Properties predicted by machine learning for known or invented materials (not calculations)

HgMo2Te4 (P-3m1) was studied in ML-r2SCAN+rVV10, where its m_e* equals 0.64 mₑ.

Within ML-r2SCAN+rVV10, SrCaNCl (R3m) is found to have a m_e* of 0.59 mₑ.

In2TeS5 (P1) was studied in ML-r2SCAN+rVV10, where its m_e* equals 1.08 mₑ.

Cs4K7RbY4Cl24 (P-1) was studied in ML-r2SCAN+rVV10, where its m_e* equals 4.3 mₑ.

BaNb3O7N (Cm) was studied in ML-DFT (r2SCAN), where its m_e* equals 1.04 mₑ.

Within ML-r2SCAN+U, Sc3Mn3Mo2F23 (Pbca) is found to have a m_e* of 18.7 mₑ.

Within ML-DFT (r2SCAN), Rb3PtSn4 (Cmcm) is found to have a m_e* of 0.48 mₑ.

Cd2GaVN4 (I-4) was studied in ML-HSE06 with spin-orbit coupling where it matters, over all directions, where its m_e* equals 0.43 mₑ.

Within ML-r2SCAN+rVV10, (AsH4)2ZnF4 (P21/c) is found to have a m_e* of 0.75 mₑ.

C15F12BrNO2S (P-1) was studied in ML-r2SCAN+rVV10, where its m_e* equals 6.4 mₑ.

Within ML-r2SCAN+rVV10, LiTlTaCl6 (P21/c) is found to have a m_e* of 5.9 mₑ.

Within ML-DFT (r2SCAN), NaTlBa2O4 (I-42m) is found to have a m_e* of 0.47 mₑ.

TlGaGeF6 (C2) was studied in ML-DFT (r2SCAN), where its m_e* equals 1.37 mₑ.

Within ML-DFT (r2SCAN), BaHg2F6 (P-31m) is found to have a m_e* of 0.60 mₑ.

Sr2V(AsO4)3 (C2/c) was studied in ML-DFT (r2SCAN), where its m_e* equals 5.7 mₑ.

Sr2CuLiAs2 (P-6m2) was studied in ML-DFT (r2SCAN), where its m_e* equals 0.61 mₑ.